Calculated results with some random noise added

Crystal  Symmetry  System  Theory  Remark  Result
wurtzite zinc oxide  -  Cu-S pair (Cu_Zn–S_O)  approximate HSE06 hybrid DFT  Cu_Zn–S_O can rearrange into a lower defect  binding energy Eb for neutral defects (positive means attraction) 1.02 eV
monoclinic ZrO2  P21/c  N on O's site next to interstitial F  approximate HSE06 hybrid DFT  N_O–F_i(+3) can rearrange into a lower defect; the host may rearrange around N_O–F_i(+3); N_O–F_i(0) can rearrange into a lower defect; N_O–F_i can rearrange into a lower defect  (+3/0) defect level above the top of the valence band 1.72 eV
corundum (alumina)  -  Mg-Cu pair (Mg_Al–Cu_i)  approximate HSE06 hybrid DFT  Mg_Al–Cu_i(+2) can rearrange into a lower defect; Mg_Al–Cu_i can rearrange into a lower defect  binding energy Eb for EF at the VBM (positive means attraction) 0.77 eV
rhombohedral lanthanum aluminate  R-3c  Mg-Mg pair (Mg_Al–Mg_Al)  approximate HSE06 hybrid DFT  the host may rearrange around Mg_Al–Mg_Al(0)  binding energy Eb for Mg_Al (q = 0) + Mg_Al (q = 0) ⇌ (Mg_Al-Mg_Al) (q = 0) (positive means attraction) 0.54 eV
HfO2  Pca21  Mg on Hf's site next to Sc on Hf's site  approximate HSE06 hybrid DFT  -  binding energy Eb for Mg_Hf (q = -2) + Sc_Hf (q = -1) ⇌ (Mg_Hf-Sc_Hf) (q = -3) (positive means attraction) -0.94 eV
zinc-blende SiGe  F-43m  P on Si's site next to Sn on Ge's site, an ordered alloy  approximate HSE06 hybrid DFT  P_Si–Sn_Ge(+1) can rearrange into a lower defect; P_Si(+1) can rearrange into a lower defect; Sn_Ge(0) can rearrange into a lower defect  binding energy Eb for EF at the CBM (positive means attraction) 0.22 eV
wurtzite GaN  P63mc  Mn on Ga's site next to interstitial N  approximate HSE06 hybrid DFT  -  binding energy Eb for Mn_Ga (q = -1) + N_i (q = 0) ⇌ (Mn_Ga-N_i) (q = -1) (positive means attraction) 1.34 eV
wurtzite AlN  P63mc  C on N's site next to Zr on Al's site  approximate HSE06 hybrid DFT  C_N–Zr_Al(+4) may not be converged  (+4/+3) defect level above the top of the valence band 0 eV
anatase titanium dioxide  I41/amd  F-Mg pair (F_O–Mg_Ti)  approximate HSE06 hybrid DFT  the host may rearrange around F_O–Mg_Ti(+1)  (+1/-1) defect level above the top of the valence band 0.51 eV
bixbyite In2O3  Ia-3  C on O's site next to Mg on In's site  approximate HSE06 hybrid DFT  C_O–Mg_In(+3) has rearranged away from the named sites; the host may rearrange around C_O(+4)  binding energy Eb for C_O (q = +4) + Mg_In (q = -1) ⇌ (C_O-Mg_In) (q = +3) (positive means attraction) 2.11 eV
zinc-blende AlAs  F-43m  O on As's site next to a vacancy of As  approximate HSE06 hybrid DFT  the host may rearrange around O_As–v_As(0); O_As–v_As can rearrange into a lower defect  binding energy Eb for neutral defects (positive means attraction) 1.4 eV
low quartz (silica)  -  Al-C pair (Al_Si–C_Si)  approximate HSE06 hybrid DFT  -  binding energy Eb for Al_Si (q = -1) + C_Si (q = 0) ⇌ (Al_Si-C_Si) (q = -1) (positive means attraction) 0.64 eV
zinc-blende ZnS  -  Al-Na pair (Al_Zn–Na_Zn)  approximate HSE06 hybrid DFT  -  binding energy Eb for EF at midgap (positive means attraction) 0.48 eV
fcc nickel  Fm-3m  Ru–vacancy pair moving on the Ni sublattice  approximate r2SCAN meta-GGA  -  3D migration energy barrier Em 1.53 eV
orthorhombic disilicon dinitride oxide (Si2N2O)  Cmc21  N-N pair (N_O–N_O)  approximate HSE06 hybrid DFT  -  (+1/0) defect level above the top of the valence band 1.62 eV
cuprite cuprous oxide  Pn-3m  migration of the Al interstitial, singly positive  approximate r2SCAN meta-GGA  The r2SCAN search in the smaller supercell gave a path whose top lies 0.6 eV above this path's highest saddle in that same cell; r2SCAN's barrier changed by +0.35 eV from the smaller supercell to the larger, so it may not be converged in the cell's size; In r2SCAN a form with the displaced host atom further from the guest, or the host further rearranged, lies up to 0.2 eV below the lowest compact form  3D migration energy barrier Em 0.24 eV
zinc-blende boron nitride  F-43m  migration of the C interstitial, net charge 0  approximate r2SCAN meta-GGA  -  3D migration energy barrier Em 1.73 eV
4H-silicon carbide  -  Be-F pair (Be_Si–F_i)  approximate HSE06 hybrid DFT  Be_Si–F_i can rearrange into a lower defect  binding energy Eb for Be_Si (q = -2) + F_i (q = +1) ⇌ (Be_Si-F_i) (q = -1) (positive means attraction) 2.47 eV
cubic indium phosphide  F-43m  N-H pair (N_P–H_i)  approximate HSE06 hybrid DFT  at or just beyond a band edge in HSE06  (0/-1) defect level above the top of the valence band 1.22 eV
silicon-I  -  Ga-Te pair (Ga_Si–Te_Si)  approximate HSE06 hybrid DFT  -  binding energy Eb for Ga_Si (q = -1) + Te_Si (q = +1) ⇌ (Ga_Si-Te_Si) (q = 0) (positive means attraction) 1.15 eV
bromellite (beryllium oxide)  -  F-F pair (F_O–F_O)  approximate HSE06 hybrid DFT  -  (+2/0) defect level above the top of the valence band 6.37 eV
beta-gallium oxide  -  F-N pair (F_O–N_O)  approximate HSE06 hybrid DFT  -  (+2/+1) defect level above the top of the valence band 1.14 eV
beta-silicon nitride  -  C-Hf pair (C_Si–Hf_Si)  approximate HSE06 hybrid DFT  -  (0/-1) defect level above the top of the valence band 3.64 eV
monoclinic IGZO (InGaZnO4)  P2/m  vacancy-H pair (V_Zn–H_i), ordered alloy phase  approximate HSE06 hybrid DFT  the host may rearrange around v_Zn–H_i(+1); the host may rearrange around v_Zn(0)  binding energy Eb for V_Zn (q = 0) + H_i (q = +1) ⇌ (V_Zn-H_i) (q = +1) (positive means attraction) 1.59 eV